{"compound": "Ni3Cu3Zn2B", "space_group": "No. 189", "method": "ML-r2SCAN meta-GGA", "shear modulus [GPa]": 60}
{"compound": "SrCu2SnSiTe4", "space_group": "P1", "method": "ML-r2SCAN meta-GGA", "high-frequency dielectric constant ε_∞": 14}
{"compound": "BeS (beryllium sulphide)", "space_group": "No. 216", "method": "ML-r2SCAN meta-GGA", "remark": "without LO-TO splitting", "ω_max(Γ) [cm⁻¹]": 567}
{"compound": "Li3LaGa2", "space_group": "No. 12", "system": "(20-1) face", "method": "an ML model of the study of adsorption in HSE06 (starting from r2SCAN+rVV10's structures)", "ΔE_S* (HSE06) [eV]": -2.7}